Surrogate-model predictions

Crystal, Theory, Remark, Work of separation W_sep [J/m^2]
HfRu (110)/MnIr (101) interface, ML-r2SCAN+rVV10, -, 4.38
LaMg2 (110)/RuAl (100) interface, ML-r2SCAN+rVV10, -, 4.23
Gd2BiO2 (103)/WC (10-10) interface, ML-r2SCAN+rVV10, -, 1.77
Al (111)/MgB2 (10-11) interface, ML-r2SCAN+rVV10, -, 1.98
bcc W (110)/ZnWO4 (010) interface, ML-r2SCAN+rVV10, this method failed a lab check: work of separation, 1.68
Pm-3m TmAu(100) on P4/nmm ZrS(001), ML-r2SCAN+rVV10, -, 1.96
ErSb (100)/Re (10-10) interface, ML-r2SCAN+rVV10, -, 2.77
P-4m2 InGaP2(100) [zincblende (110)] on Cmce BaB2Se6(001), ML-r2SCAN+rVV10, -, 0.29
P63/mmc Pm(0001) on Cmcm TaB(111), ML-r2SCAN+rVV10, -, 3.17
P-6m2 MoP(0001) on Cmc21 Bi2GeO5(110), ML-r2SCAN+rVV10, this method failed a lab check: work of separation, 2.2
Mg2SiO4 (101)/MgGeP2 (001) interface, ML-r2SCAN+rVV10, -, 1.39
CoSi2 (110)/LaTaO4 (001) interface, ML-r2SCAN+rVV10, this method failed a lab check: work of separation, 0.87
TiAlN2 (001) [rock salt (100)]/HfTe2 (0001) interface, ML-r2SCAN+rVV10, -, 1.16
ScPt (111)/AlB2 (10-12) interface, ML-r2SCAN+rVV10, -, 2.99
Fe (100)/HfSe3 (001) interface, ML-r2SCAN+rVV10, this method failed a lab check: work of separation, 1.63
ScPd3 (111)/trigonal GeO2 (10-10) interface, ML-r2SCAN+rVV10, this method failed a lab check: work of separation, 3.09